Estimated by a model fitted to DFT

compound; method; remark; interfacial work of separation [J m-2]
orthorhombic Ca3SiO(100) covered by cubic PdCu3(110); ML-predicted r2SCAN+rVV10; this method failed a lab check: work of separation; 2.3